# Surrogate-model predictions (not first-principles results)

| formula | space group | method | result |
|---|---|---|---|
| CdLi2S4Sn | Pc | ML-r2SCAN | high-frequency dielectric constant 4.56 |
| iron diselenide (FeSe2) | Pa-3 | ML-r2SCAN | high-frequency dielectric constant 17.0 |
| O4TiTl4 | P21/m | ML-HSE06 | high-frequency dielectric constant 5.79 |
| Sr2PuNbO6 | C2/m | ML-r2SCAN | r2SCAN electronic dielectric constant 6.05 |
| MgLaLiSeS2 | Cmcm | ML-r2SCAN and r2SCAN+rVV10 | high-frequency dielectric constant 5.32 |
| Ca2ClH3O3 | P21/m | ML-HSE06 | high-frequency dielectric constant 2.69 |
| CaNaNbNd4O12Pt | P1 | ML-r2SCAN | high-frequency dielectric constant 4.61 |
| B6BiO12Sb | P2 | ML-HSE06 | high-frequency dielectric constant 3.11 |
| GaVO3 | R3c | ML-HSE06, on the structure from r2SCAN+U | high-frequency dielectric constant 4.79 |
| Co2CsF9Rb2 | C2 | ML-HSE06 | high-frequency dielectric constant 2.28 |
| Na3ScSe3 | P21/m | ML-r2SCAN | r2SCAN electronic dielectric constant 5.07 |
| B3BaNdO7 | Cmme | ML-r2SCAN | high-frequency dielectric constant 3.44 |
| magnesium fluoride (MgF2) | Pnma | ML-r2SCAN | high-frequency dielectric constant 1.98 |
| F3FeTl | C2/c | ML-r2SCAN+U and HSE06 | high-frequency dielectric constant 3.06 |
| In5Se8Tl | C2/m | ML-r2SCAN | r2SCAN electronic dielectric constant 8.6 |
| C2HfO5 | C2/c | ML-r2SCAN | high-frequency dielectric constant 3.22 |
| Br5I3Lu2Nb | Cmc21 | ML-HSE06, on the structure from r2SCAN+D4 | optical dielectric constant ε∞ calculated with HSE06 4.01 |
| Sr4OI6 | P63mc | ML-HSE06 | high-frequency dielectric constant 3.86 |
| Be4Ge2Li3P15Sn2 | I-4 | ML-r2SCAN | r2SCAN electronic dielectric constant 10.4 |
| BaCaO8P2Sr | P-1 | ML-r2SCAN | high-frequency dielectric constant 2.85 |
| TlH5C3O2 | C2 | ML-HSE06 | high-frequency dielectric constant 2.98 |
| HN4NaOSe | P4/nmm | ML-r2SCAN | high-frequency dielectric constant 2.84 |
| Mo2Ni3O11Te | C2/m | ML-r2SCAN+U and HSE06 | high-frequency dielectric constant 4.37 |
| Al4C2GeK2S5 | P-1 | ML-r2SCAN | r2SCAN electronic dielectric constant 4.60 |